Machine-learning estimates for possibly hypothetical materials

ML-r2SCAN run on dimolybdenum carbide on aluminum nitride (000-1) finished: interfacial energy γ = 2.27 J m-2
ML-r2SCAN run on (10-1) Sc3Zr2S8 surface (C2/m) finished: work function Φ = 4.66 eV
ML-r2SCAN run on ScIn31O48 (C2) finished: shear modulus = 65 GPa
ML-r2SCAN run on Mg2Cd4Ge2Te3Se5 (P3m1) finished: electronic dielectric permittivity εel (r2SCAN meta-GGA) = 9.6
ML-r²SCAN+rVV10 with HSE06 band edges run on WMoS4 (P-6m2), N(S) defect (remark: further charges may be stable) finished: E(0/1-) - E_VBM = 0.19 eV
an ML model of a learned potential run on amorphous Si-La-Al-O-N (cation ratio Si:La:Al = 72:16:12, N/(N+O) = 0.24) finished: mass density ρm = 3.29 g/cm³
an ML model of a learned potential run on amorphous Si12Ga12S10Se66 finished: mass density ρm = 3.68 g/cm³
ML-r²SCAN+U and HSE06 run on MgCu6Si2BiO10 (C2/c) finished: εs = 11.8
ML-r2SCAN run on amorphous Zr–Nb–Ni–Ta (44 at.% Zr, 37 at.% Nb, 12 at.% Ni and 7 at.% Ta) (remark: a learned potential made the glass) finished: formation energy relative to the pure elements = 0.08 eV per atom
ML-HSE06+SOC run on In0.75Al0.25P–In0.75Ga0.25P0.75Sb0.25 heterointerface, pseudomorphic on Si0.25Ge0.75(001) (remark: this method failed a lab check) finished: valence band offset ΔEv (positive if lower in In0.75Ga0.25P0.75Sb0.25) = -0.82 eV
ML-r2SCAN run on amorphous Si63Ta37 oxide (remark: a learned potential made the glass) finished: ε(0) = 7.23
ML-r2SCAN run on Sc2FeCo (I4/mmm) finished: formation enthalpy = -0.09 eV per atom
ML-r²SCAN+rVV10 run on (110) Ba2HfSnN4 surface (C2/m) finished: surface energy = 0.97 J m-2
ML-RPBE run on (001) Ti3Ba2AuGa surface (P4/mmm) finished: energy of adsorption of CH3 (GGA-RPBE) = 0.63 eV
ML-r²SCAN+rVV10 run on (010) AgHg2GaS4 surface (Cm), from the bulk band edges finished: ionization energy = 5.69 eV
ML-r²SCAN+rVV10 run on TeSO4 (P21) finished: predicted band gap Eg = 3.30 eV
ML-HSE06 run on LiGeBO4 (I-4), vanadium atom occupying a Ge lattice site (remark: further charges may be stable) finished: E(0/1-) - E_VBM = 4.77 eV
ML-r²SCAN and r²SCAN+rVV10 run on CdBe2Te3 (P4_2/mnm) finished: εs = 9.2
ML-r²SCAN with HSE06 band edges run on YCuS2 (Pnma), Zr(Y) defect (remark: further charges may be stable) finished: E(1+/0) - E_VBM = 1.89 eV
ML-HSE06+SOC run on indium arsenide–In0.8125Al0.125Ga0.0625P heterointerface, pseudomorphic on InAs(001) (remark: this method failed a lab check) finished: valence band offset ΔEv (positive if lower in In0.8125Al0.125Ga0.0625P) = 0.23 eV
ML-r2SCAN run on LiY2VO6 (Pbcm) finished: effective mass of electrons = 7.7 mₑ
ML-r²SCAN+rVV10 run on I4/mcm Mo5Ge3(100) on Fm-3m NaBr(100) (remark: this method failed a lab check) finished: work of separation (WoS) = 0.63 J m-2
ML-r²SCAN+U run on BaMn2Ru4O11 (C2/c) finished: predicted band gap Eg = 0.05 eV
ML-r2SCAN run on Mg2InSbN4 (Pmn2_1) finished: electronic dielectric permittivity εel (r2SCAN meta-GGA) = 5.43
an ML model of a learned potential run on amorphous Si–As–Sb–Te–S (13 at.% Si, 26 at.% As, 11 at.% Sb, 35 at.% Te and 15 at.% S) finished: mass density ρm = 4.47 g/cm³
ML-r²SCAN+rVV10 run on Sc2VCdSe2O12 (P-1) finished: effective mass of electrons = 5.9 mₑ
ML-r2SCAN run on a-Al2O3/TiSr interface (remark: a learned potential made the glass; this method failed a lab check) finished: effective work function = 3.26 eV
ML-r2SCAN run on Mg4In7Ga (P-1) finished: shear modulus = 11.5 GPa
ML-r²SCAN with HSE06 band edges run on ZrNi2Ga on H-terminated diamond(110) (remark: this method failed a lab check) finished: electron Schottky barrier = 4.85 eV
ML-r²SCAN+rVV10 with HSE06 band edges run on RbErO2(0001) deposited on tetragonal barium titanate (100) (remark: 4f levels left out) finished: valence band offset ΔEv (positive if lower in BaTiO3) = 2.50 eV
ML-r²SCAN+rVV10 run on HfFe3Ag2P4 (P2_1/m) finished: predicted band gap Eg = 0.00 eV
ML-r²SCAN+rVV10 with HSE06 band edges run on magnesium iodide (0001) deposited on strontium cyanamide (01-12) finished: valence band offset ΔEv (positive if lower in SrCN2) = -1.69 eV